These calculated values have been blurred a little, so none is exact.

Modelling a GeS/MoS2 van der Waals heterostructure (remark: this method failed a lab check: barrier for holes) with approximate r2SCAN+rVV10 with HSE06 band edges, one finds that the valence-band offset (MoS2 minus GeS) is about -0.75 eV.
Approximate r2SCAN+rVV10 with HSE06 band edges predicts the valence-band offset (MgAl2S4 minus phosphorene) for phosphorene on MgAl2S4 (remark: this method failed a lab check: barrier for holes) to be -0.4 eV.
What does approximate r2SCAN+rVV10 with HSE06 band edges give for the valence-band offset (HfNCl minus InOBr) of an InOBr/HfNCl van der Waals heterostructure (remark: this method failed a lab check: barrier for holes)? about 0.49 eV.
In this work, the valence-band offset (HfNBr minus Bi2Se3) for Bi2Se3 on HfNBr (remark: this method failed a lab check: barrier for holes) at the approximate r2SCAN+rVV10 with HSE06 band edges level is about -0.87 eV.
